All results below come from a machine-learned surrogate that estimates what the named method would give; none is a calculation or measurement. Some random noise has been added.

Going by estimated r2SCAN, the segregation energy (negative when the best interface site is more stable than a site inside the semiconductor) for Be on a host lattice site at the SiGe(110) face beneath a layer of CoSi (remark: an idealized interface) should be -1.0 eV.
We consider a single Pt interstitial at an interface site in the HfGe2/Si(001) stack (remark: an idealized interface), for which the estimated r2SCAN interfacial segregation energy (energy at the preferred interface site, taking the semiconductor interior as zero) is -1.70 eV.
As for a single S interstitial at an interface site in the NiB (relaxed from COD 9008947)/Si(110) stack (remark: an idealized interface), the segregation energy per dopant atom with estimated r2SCAN comes out at -3.7 eV.
If you need the bulk-to-interface transfer energy (dopant energy at the best interface site minus that in the semiconductor) for an interface between In (body-centred tetragonal) and Si(110) containing an interstitial Ag atom (remark: an idealized interface), estimated r2SCAN gives about -2.34 eV.
The estimated r2SCAN energy of segregation (dopant at the optimal interface site minus dopant in the semiconductor) for Nb6C5 (relaxed from COD 1536531) on Si(111) with an extra Cr atom between lattice sites at the interface (remark: an idealized interface) is -1.8 eV.
The interface segregation energy (lowest-energy interface site minus semiconductor bulk site) that estimated r2SCAN assigns to the Co interstitial at the interface of Pt7Cu (relaxed from COD 9017665) on Si(110) (remark: an idealized interface) is -1.7 eV.
Q: What is the estimated r2SCAN best-site segregation energy (interface minus semiconductor interior) for a single Mo interstitial located at the SiGe(110)/Na (bcc) boundary (remark: an idealized interface)? A: about -1.1 eV.
Density functional theory with estimated r2SCAN puts the segregation energy per dopant atom for an interstitial Pd atom at the plane of contact between TaSi2 and Ge(110) (remark: an idealized interface) at -2.34 eV.
Checked the estimated r2SCAN best-site segregation energy for one S atom in place of a host Ge atom at the V/Ge(110) interface (remark: an idealized interface) and got -3.76 eV.
For the amorphous Tb2O3/Si(001) heterointerface hosting interstitial vanadium (remark: an idealized interface; a learned potential made the glass), the estimated r2SCAN interfacial dopant segregation energy is -3.5 eV.
